Neural-network predictions for materials that may not exist (not calculations)

We ran ML-r2SCAN+rVV10 with HSE06 band edges on Y(0001) on BaO(110) and found that its electron barrier is -0.14 eV.
When Ir(111) on LiTaO3(11−20) is calculated with ML-r2SCAN+rVV10 with HSE06 band edges, the electron barrier is 1.97 eV.
We ran ML-HSE on a phosphorus vacancy (V_P) in monoclinic BeSiAsP [Cc] (remark: further charges may be stable) and found that its transition level above valence band (+1/0) is 0.94 eV.
When triclinic Cs2Ca3CdAg3F13 [P1] is calculated with ML-r²SCAN, the mean electron mass is 0.65 electron masses.
We ran ML-HSE on a selenium vacancy (V_Se) in monoclinic Ba2Ge2BHSe6 [P21/c] (remark: further charges may be stable) and found that its transition level above valence band (+1/0) is 0.70 eV.
We ran ML-r²SCAN on RbCo(SO4)2 [P-1] (at 300 K) and found that its isotopically pure lattice thermal conductivity is 1.47 W/(m K).
We ran ML-r²SCAN on RaAl4 [I4/mmm] (remark: without LO-TO splitting) and found that its top optical phonon is 318 cm⁻¹.
When 4H-SiC with an a-Hf0.9Si0.1O2 overlayer is calculated with ML-r2SCAN with hybrid band edges (remark: a learned potential made the glass; this method failed a lab check), the electron barrier is 1.08 eV.